Surrogate-model predictions

formula & method & remark & work per unit area to separate the interface into two free surfaces [J/m^2] \\
\hline
orthorhombic perovskite SrRuO$_{3}$(100)/cubic AlP(110) stack & ML-r²SCAN+rVV10 & this method failed a lab check: work of separation & 2.21 \\
hexagonal close-packed Lu(0001)/cubic ZrRh$_{3}$(111) stack & ML-r²SCAN+rVV10 & - & 4.23 \\